| Crystal | Space group | Method | Real part of the refractive index for E ∥ c at 589 nm |
|---|---|---|---|
| NH3CH3 | Cmc21 | ML-r2SCAN+rVV10 shifted to the HSE06 gap | 1.6 |
| monoclinic CaCrF<sub>5</sub> | C2/c, monoclinic | ML-r2SCAN+U shifted to the HSE06 gap | 1.5 |